# Predictions of a model fitted to DFT for materials that may not exist

When an ErS/InAs (100) Schottky junction is calculated with ML-DFT (r2SCAN), the interface energy is 0.2 J/m².
When Vac_W in WSi₂N₄ (space group P6₃/mmc) is calculated with ML-hybrid DFT (HSE06) (remark: further charges may be stable), the transition level above valence band (0/-1) is 1.2 eV.
When the (211) surface of Y₂Zr₂O₇ (yttrium zirconate) (space group Fd-3m) is calculated with ML-DFT (r2SCAN), the adsorption energy of C by r2SCAN is 2.9 eV.
When Ir(001) on BN(110) (zinc blende structure) is calculated with ML-r2SCAN+rVV10 with HSE06 band edges, the electron barrier is 3.4 eV.